Provenance: each value below was estimated by a machine-learned model emulating the named method, and none was calculated or measured. Some random noise has been added.

The pair binding energy (neutral charge states, negative if unbound) for SrTiO3 (I4/mcm) containing an empty O lattice site and Re occupying one Ti site as nearest neighbours, according to estimated HSE06, is 1.58 eV.
For a defect pair in AlN (P63mc) with an extra W atom between lattice sites next to a single Mn interstitial, we find the estimated HSE06 neutral-state binding energy to be about 1.76 eV.
Applied to the Ir(001)/baddeleyite-type ZrO2(-111) interface with 6.8e14 atoms/cm² of N (remark: not checked against measurements), estimated r2SCAN gives the film-substrate work of separation (including relaxation, with the impurity remaining on the surface where it is more stable) as 0.4 J/m2.
For the Rh(001)/orthorhombic perovskite-type LaScO3(100) junction incorporating Ti at 13.1 atoms per nm² (remark: not checked against measurements), the relaxed work of adhesion expected from estimated r2SCAN is about 2.0 J/m2.
Evaluating the pair stabilization energy (energy saved by combining two neutral defects into a neutral complex) for substitutional Mo on the Ca site as a nearest neighbour of the Te_F substitutional defect in fluorite CaF2 with estimated HSE06 gives 6.1 eV.
The estimated HSE06 data give the neutral-pair binding energy (positive when the pair is more stable than its separate neutral parts) for one Cu atom in an interstitial position next to substitutional Br on the Si site in SiGe, ordered as zinc blende (the real alloy is random) as 1.21 eV.
We report the estimated r2SCAN work of adhesion (energy per area to part the interface into relaxed surfaces, leaving the impurity where the energy is lower) for the Ag(111)/CaMoO4(112) (scheelite structure) interface after the addition of B impurities at 1.3e15 cm⁻² (remark: not checked against measurements) as 0.7 J/m².
In the case of an overlayer of Y(0001) on TaN(10-11) (ε-TaN structure) with N at a dose of 7.2e14 cm^-2 at the buried interface (remark: not checked against measurements), the work of separation from estimated r2SCAN is about 1.71 J/m².
As for a pair of adjacent defects in 3C-SiC comprising Cl at a site normally held by C and one Ru atom in an interstitial position, the neutral-state binding energy with estimated HSE06 comes out at about 2.0 eV.
For the binding energy (cost of moving the two defects far apart, all species neutral) of a vacant Mo site immediately neighbouring a single N atom replacing S in MoS2 (P63/mmc), estimated HSE06 yields about 0.7 eV.
Evaluating the association energy (energy released on pairing, with all species neutral) for the nearest-neighbour configuration of Pd substituting for Si and an empty Ge lattice site in SiGe (F-43m) with estimated HSE06 gives about 2.5 eV.
[estimated HSE06] The neutral complex binding energy for the nearest-neighbour pair of Al occupying one Mg site and an extra F atom between lattice sites in rock-salt MgO is 5.30 eV.
For the neutral-interstitial binding energy of the complex formed when an extra W atom between lattice sites joins a complex of one vacancy and three N on adjoining lattice sites in Si, estimated HSE06 yields 0.09 eV.
If you need the dopant segregation energy (positive if the dopant prefers the semiconductor interior to every interface site) for the In_Si substitutional defect at an interface site in the ScRu (relaxed from COD 1523180)/Si(111) stack (remark: an idealized interface), estimated r2SCAN gives -1.66 eV.
Property: pair dissociation energy (energy needed to split the neutral pair into isolated neutral defects); system: the first-neighbour pair formed by C on the O sublattice and a single As atom replacing O in GeO2 (P42/mnm); estimated HSE06 value: about 2.50 eV.
For a single O adatom with one Cu atom in place of a host Te atom as its nearest neighbour in monolayer MoTe2, the estimated HSE06 neutral complex binding energy is 2.0 eV.
System: fluorite CeO2 in which a single O vacancy has captured Ni at an interstitial site (remark: all defects neutral); functional: estimated HSE06; defect-defect binding energy: 1.3 eV.
The predicted pair binding energy (neutral charge states, negative if unbound) for Mn at a site normally held by Cd paired with Bi on the Te sublattice at nearest-neighbour distance in CdTe, using estimated HSE06, is 1.7 eV.
